We used a machine-learned model to estimate what the named method would give for every value below; these are not calculations or measurements. Some random noise has been added.

The segregation energy (final minus initial energy as the dopant leaves the semiconductor interior for the best interface site) that ML-r2SCAN assigns to a single Ta interstitial at the NbB/Si(001) interface (remark: an idealized interface) is -3.5 eV.
The short answer is that the ML-r2SCAN segregation energy (best interface site versus semiconductor bulk, negative values favour pile-up) for Sn at a site normally held by Si where Sn meets Si(110) (remark: an idealized interface) is -0.20 eV.
In ML-r2SCAN, the minimum segregation energy (interface minus semiconductor interior, at the most favourable site) associated with Mg substituting for Si located at the Si(001)/NbB boundary (remark: an idealized interface) is -3.5 eV.
For Eu on Ge(001) with an interstitial W atom at the interface (remark: an idealized interface), the ML-r2SCAN segregation energy (minimum dopant energy over interface sites minus its energy within the semiconductor) is -4.5 eV.
Our ML-r2SCAN estimate of the interfacial segregation energy (energy at the preferred interface site, taking the semiconductor interior as zero) for the Cr_i defect in the interfacial region of La/Si(111) (remark: an idealized interface) is -1.4 eV.
Entry for an extra Li atom between lattice sites at the junction of Ga and Si(001) (remark: an idealized interface): ML-r2SCAN segregation energy (dopant energy at the best interface site minus that inside the semiconductor) = about -0.7 eV.
Question: For an extra S atom between lattice sites at the interface between V2H and Si(001) (remark: an idealized interface), what is the dopant segregation energy (best interface site relative to the semiconductor interior, negative if the interface is preferred) in ML-r2SCAN? Answer: -3.63 eV.
ML-r2SCAN solute segregation energy (energy with the dopant at its preferred interface site less that with it in the semiconductor) for V on Ge(001) with the Hf interstitial at the interface (remark: an idealized interface): -2.90 eV.
The ML-r2SCAN result for the segregation energy per dopant atom of Ga at a site normally held by Si at the interface that SiGe(001) forms with Na (remark: an idealized interface) is about -0.89 eV.
ML-r2SCAN predicts the dopant segregation energy for the Sb_Si substitutional defect at the boundary between Si(110) and a film of PdSn4 (remark: an idealized interface) to be -1.1 eV.
The ML-r2SCAN segregation energy (minimum dopant energy over interface sites minus its energy within the semiconductor) for an interstitial B atom at an interface site in the amorphous TiZrO4/Ge(001) stack (remark: an idealized interface; a learned potential made the glass) is -2.7 eV.
If you need the interfacial segregation energy for an interstitial F atom sitting between the Hf film and the Si(110) surface (remark: an idealized interface), ML-r2SCAN gives -2.26 eV.
Within the ML-r2SCAN approximation, the interfacial segregation energy (energy at the preferred interface site, taking the semiconductor interior as zero) for the P-on-Si substitution sitting between the NbPt2 film and the Si(111) surface (remark: an idealized interface) takes the value -0.92 eV.
Q: What is the ML-r2SCAN interface segregation energy (referenced to the dopant inside the semiconductor, negative if the best interface site attracts it) for an interface between amorphous La0.9Ga0.1O1.5 and SiGe(001) containing substitutional Se (remark: an idealized interface; a learned potential made the glass)? A: about -0.5 eV.
In the ML-r2SCAN description of the Fe interstitial at the interface of Ge(001) with an overlayer of Ti5Si3 (remark: an idealized interface), the interface segregation energy (referenced to the dopant inside the semiconductor, negative if the best interface site attracts it) is -2.5 eV.
Method: ML-r2SCAN; property: best-site segregation energy; structure: Ni at an interstitial site in the interfacial region of Ir2Si (Co2Si type)/Ge(110) (remark: an idealized interface); value: about -1.5 eV.
The value we adopt for the ML-r2SCAN segregation energy (best interface site versus semiconductor bulk, negative values favour pile-up) of Bi at a site normally held by Ge at the Ge(001) face beneath a layer of Mo3Ge (A15) (remark: an idealized interface) is about -1.45 eV.
Based on ML-r2SCAN, the interface segregation energy (lowest-energy interface site minus semiconductor bulk site) for Mg occupying one Si site located at the Si(001)/Li boundary (remark: an idealized interface) is estimated at about -2.5 eV.
